Estimated by a model fitted to DFT

Crystal, Symmetry, System, Functional, Migration barrier [eV]
orthorhombic disilicon dinitride oxide, Cmc21, "interstitial W (W_i) diffusion, q = 0", ML-estimated DFT (r2SCAN), 1.01
fcc gold, Fm-3m, Au-vacancy-assisted migration of Au-site Pt, ML-predicted DFT (r2SCAN), 1.15
diamond-cubic carbon, Fd-3m, "interstitial Ag (Ag_i) diffusion, q = +1", ML-estimated DFT (r2SCAN), 2.73
garnet Y3Al5O12, Ia-3d, "interstitial As (As_i) diffusion, q = +5", estimated DFT (r2SCAN), 1.6
α-quartz silicon(IV) oxide, P3221, "interstitial Pt (Pt_i) diffusion, q = +1", ML-estimated hybrid DFT (HSE06), 0.53
bixbyite yttrium(III) oxide, Ia-3, "interstitial W (W_i) diffusion, q = +3", estimated hybrid DFT (HSE06), 2.28
α-quartz germanium oxide, P3121, "interstitial N (N_i) diffusion, q = -3", ML-predicted DFT (r2SCAN), 1.65
HfO2, P21/c, "P migration by the vacancy mechanism, monoclinic, on O's site, paired with a vacancy of O, charge +1", estimated DFT (r2SCAN), 2.61
θ-aluminium oxide, C2/m, "interstitial Cu (Cu_i) diffusion, q = +2", surrogate hybrid DFT (HSE06), 0.33
rock salt zirconium(III) nitride, Fm-3m, Zr-vacancy-assisted migration of Zr-site Y, ML-estimated DFT (r2SCAN), 3.87
bixbyite indium sesquioxide, Ia-3, "interstitial C (C_i) diffusion, q = -2", surrogate DFT (r2SCAN), 1.92
rutile titanium(IV) oxide, P42/mnm, "interstitial Au (Au_i) diffusion, q = -1", estimated hybrid DFT (HSE06), 1.18